Wherever a method is named below, the value is a machine-learned estimate of what it would give, not a calculation or measurement. Some random noise has been added.

Modelling the complex formed by a hydrogen atom occupying an oxygen lattice site and a selenium atom occupying an oxygen lattice site (HO–SeO) in beta-gallium oxide with surrogate hybrid DFT (HSE06), one finds that the binding energy E_b (energy cost of separating the pair) for neutral defects is -0.54 eV.
The short answer is that the surrogate hybrid DFT (HSE06) pair binding energy (positive if bound) for neutral pair from neutral constituents for P on Ga's site next to interstitial H in zinc-blende GaAs (F-43m) is 1.51 eV.
For a system consisting of a P–vacancy defect pair (PMo–VS) in molybdenite (molybdenum disulphide) (P6_3/mmc), the surrogate hybrid DFT (HSE06) complex binding energy for neutral defects (positive means attraction) is 2.1 eV.
Property: binding energy (positive if they attract) (between neutral defects); system: Cu on Ga's site next to interstitial C in zinc-blende GaSb (F-43m); surrogate hybrid DFT (HSE06) value: about 1.4 eV.
We consider Ni on La's site next to Ru on La's site in rhombohedral LaAlO3 (R-3c), for which the surrogate hybrid DFT (HSE06) binding energy (positive if they attract) (between neutral defects) is -0.7 eV.
Surrogate hybrid DFT (HSE06) | Be on Zn's site next to interstitial Hf in InGaZnO4 (P2/m, an ordered alloy) | complex binding energy (neutral defects, positive means attraction) | about 1.3 eV
With the surrogate hybrid DFT (HSE06) functional, the binding energy of the complex (neutral defects, energy released on pairing) for a pair made of a vacancy on the germanium sublattice and a nickel atom occupying a germanium lattice site in tetragonal GeO2 works out to 0.79 eV.
The surrogate hybrid DFT (HSE06) functional places the defect-pair binding energy for a single Cr adatom next to the Se_S substitutional defect in monolayer molybdenum disulfide (remark: all defects neutral) at 0.2 eV.
